Surrogate-model predictions

ML-estimated r2SCAN+rVV10 predicts that orthorhombic TiSi (210)/hexagonal YCu5 (10-10) has a work of separation of 2.6 J/m².
ML-estimated r2SCAN+rVV10 gives monoclinic TaAs2 (20-1)/tetragonal CoPt (001) a work of separation of 3.32 J/m².
ML-estimated r2SCAN+rVV10 predicts that hexagonal Ru (10-10)/hexagonal LaSeF (10-12) (remark: this method failed a lab check: work of separation) has a work of separation of 2.01 J/m².
ML-estimated r2SCAN+rVV10 gives tetragonal Pd4S (100)/hexagonal Na3P (0001) (remark: this method failed a lab check: work of separation) a work of separation of 1.73 J/m².
ML-estimated r2SCAN+rVV10 gives P4/nmm CaHI(001) on P63/mmc MoSe2(0001) a work of separation of 0.24 J/m².
ML-estimated r2SCAN+rVV10 predicts that tetragonal FeNi (001)/hexagonal Li3P (10-10) (remark: this method failed a lab check: work of separation) has a work of separation of 1.35 J/m².
ML-estimated r2SCAN+rVV10 gives cubic KCl (100)/cubic Bi12GeO20 (100) a work of separation of 0.39 J/m².
ML-estimated r2SCAN+rVV10 predicts that tetragonal Co2B (110)/tetragonal In (110) has a work of separation of 3.14 J/m².
ML-estimated r2SCAN+rVV10 gives cubic Fe3Si (110)/cubic Rh (100) a work of separation of 5.16 J/m².
ML-estimated r2SCAN+rVV10 predicts that trigonal SrSb2O6 (11-20)/orthorhombic BaSiO3 (001) has a work of separation of 1.39 J/m².
ML-estimated r2SCAN+rVV10 predicts that rhombohedral NaScO2 (10-14)/tetragonal HgI2 (001) has a work of separation of 0.29 J/m².
ML-estimated r2SCAN+rVV10 gives tetragonal Mo2B (101)/orthorhombic PtGe2 (101) a work of separation of 3.41 J/m².
ML-estimated r2SCAN+rVV10 predicts that cubic ScPt (110)/orthorhombic Co2Si (101) has a work of separation of 3.63 J/m².
ML-estimated r2SCAN+rVV10 predicts that tetragonal MgTa2O6 (101)/monoclinic Te2O5 (001) has a work of separation of 1.19 J/m².
ML-estimated r2SCAN+rVV10 gives Pmc21 InGaN2(010) [wurtzite (10-10)] on I4/mmm Ca4Bi2O(001) a work of separation of 1.14 J/m².
ML-estimated r2SCAN+rVV10 gives cubic ErMg (100)/trigonal Ti6O (0001) a work of separation of 2.98 J/m².
ML-estimated r2SCAN+rVV10 predicts that trigonal TiTe2 (0001)/hexagonal Pr (0001) has a work of separation of 2.11 J/m².
ML-estimated r2SCAN+rVV10 predicts that Fd-3m Fe3O4(111) on Fm-3m TiC(100) has a work of separation of 2.82 J/m².
ML-estimated r2SCAN+rVV10 predicts that tetragonal TaO2 (110)/cubic Rb2O (110) (remark: this method failed a lab check: work of separation) has a work of separation of 1.48 J/m².
ML-estimated r2SCAN+rVV10 predicts that monoclinic HfTe3 (001)/monoclinic Ti8Se3 (001) has a work of separation of 1.74 J/m².
ML-estimated r2SCAN+rVV10 gives tetragonal W5Si3 (101)/rhombohedral KLaTe2 (0001) (remark: this method failed a lab check: work of separation) a work of separation of 0.36 J/m².
ML-estimated r2SCAN+rVV10 predicts that cubic LaMg (110)/orthorhombic TaNi3 (001) has a work of separation of 3.38 J/m².
ML-estimated r2SCAN+rVV10 gives monoclinic HfZrO4 (001) [ferroelectric hafnia (100)]/monoclinic ScTaO4 (010) a work of separation of 2.56 J/m².
ML-estimated r2SCAN+rVV10 predicts that P63/mmc Nb2AlC(0001) on Cmcm VB(001) has a work of separation of 5.45 J/m².
ML-estimated r2SCAN+rVV10 gives hexagonal TaGe2 (10-11)/hexagonal TaSi2 (10-11) a work of separation of 4.05 J/m².
ML-estimated r2SCAN+rVV10 gives monoclinic BiVO4 (010)/tetragonal AgYTe2 (001) a work of separation of 0.93 J/m².
ML-estimated r2SCAN+rVV10 gives Pm-3m YAg(110) on Pmmm KAuO2(010) (remark: this method failed a lab check: work of separation) a work of separation of 0.65 J/m².
ML-estimated r2SCAN+rVV10 gives P63/mmc K3As(10-10) on R-3c InF3(01-12) a work of separation of 1.33 J/m².
ML-estimated r2SCAN+rVV10 predicts that tetragonal Ga2Te5 (121)/GaSe (0001) (P-6m2) has a work of separation of 0.23 J/m².
ML-estimated r2SCAN+rVV10 gives cubic YH2 (111)/tetragonal TiSb2 (112) a work of separation of 1.76 J/m².
ML-estimated r2SCAN+rVV10 gives C2/m TaSb2(10-1) on P6/mmm SrPd5(0001) a work of separation of 2.75 J/m².
ML-estimated r2SCAN+rVV10 gives orthorhombic LaYO3 (100)/cubic BAs (110) a work of separation of 1.38 J/m².